Estimated by a model fitted to DFT

{"compound": "YNi2(111) [Fd-3m]/Si(111) [Fd-3m] interface", "method": "ML-predicted r2SCAN+rVV10", "remark": "this method failed a lab check: work of separation", "W_sep [J m⁻²]": 3.31}
{"compound": "P63/mmc NbSe2(0001) on P42/mmc PtS(101)", "method": "ML-predicted r2SCAN+rVV10", "remark": "this method failed a lab check: work of separation", "W_sep [J m⁻²]": 0.47}
{"compound": "Ir(100) [Fm-3m]/CoSi(100) [P213] interface", "method": "ML-predicted r2SCAN+rVV10", "W_sep [J m⁻²]": 4.9}
{"compound": "MgTa2O6(100) [P42/mnm]/NaBr(100) [Fm-3m] interface", "method": "ML-predicted r2SCAN+rVV10", "W_sep [J m⁻²]": 0.33}